amorphous Te-P-In (12 at.% P and 8 at.% In, balance Te) by ML-r²SCAN with HSE06's shift (remark: a learned potential made the glass; this method failed a lab check) -> predicted Tauc bandgap E<sub>g</sub> 0.55 eV
Ge2 Ni1 O6 Zn1 (space group C2/c, No. 15) by ML-HSE06, on the structure from r²SCAN+U -> electronic part of the relative permittivity (ε<sub>el</sub>) 3.55